About these data: all values are estimated by a machine-learned model of the named method and are neither calculated nor measured. Some random noise has been added.

What does ML-predicted HSE06 give for the binding energy of the 1NN complex of Hf substituting for B with N substituting for As in zinc-blende BAs (remark: all defects neutral)? 2.6 eV.
System: the 1NN complex of Ru at an interstitial site with Co occupying one Si site in Si2N2O; functional: ML-predicted HSE06; complex binding energy (sum of the two neutral formation energies minus that of the neutral pair): about 5.6 eV.
With exchange and correlation described by ML-predicted HSE06, the pair binding energy (neutral charge states, negative if unbound) for a pair of adjacent defects in monolayer MoSe2 comprising one Co atom adsorbed on the sheet and substitutional Br on the Se site is 1.8 eV.
Modelling the nearest-neighbour configuration of the Si_Se substitutional defect and Te occupying one Se site in zinc-blende ZnSe with ML-predicted HSE06, one finds that the neutral complex binding energy is 0.1 eV.
Question: For the first-neighbour pair formed by an empty Be lattice site and the P_Be substitutional defect in wurtzite BeO (remark: all defects neutral), what is the defect-defect binding energy in ML-predicted HSE06? Answer: 8.2 eV.
The short answer is that the ML-predicted HSE06 association energy (energy released on pairing, with all species neutral) for a complex of one Cu atom in an interstitial position and the H_i defect at nearest-neighbour separation in AlAs (F-43m) is 1.21 eV.
Estimated binding energy (energy released when two neutral defects form a neutral pair) for Ru occupying one Ti site in the first coordination shell of vanadium occupying one Sr site in tetragonal SrTiO3 (ML-predicted HSE06): about 3.6 eV.
ML-predicted HSE06 | a pair of adjacent defects in α-Al2O3 comprising substitutional Li on the Al site and Bi occupying one O site | neutral-pair binding energy | 5.4 eV
The short answer is that the ML-predicted HSE06 binding energy (energy released when two neutral defects form a neutral pair) for the V_Hf defect next to the Mn interstitial in monoclinic HfO2 is 9.6 eV.
The entry for a pair of adjacent defects in litharge-type SnO comprising Mo at an interstitial site and a single Cl interstitial records the ML-predicted HSE06 association energy (energy released on pairing, with all species neutral) as 0.8 eV.
In the case of an adsorbed Li atom trapped at the Mo monovacancy in monolayer MoS2, the pairing energy (isolated neutral defects minus neutral pair, positive if bound) from ML-predicted HSE06 is about 3.3 eV.
The ML-predicted HSE06 data give the binding energy (cost of moving the two defects far apart, all species neutral) for Si occupying one Mo site next to a single As atom replacing Se in monolayer MoSe2 as 0.7 eV.
If you need the pair stabilization energy (energy saved by combining two neutral defects into a neutral complex) for a complex of a single N atom replacing O and interstitial Ta at nearest-neighbour separation in α-Al2O3, ML-predicted HSE06 gives 6.05 eV.
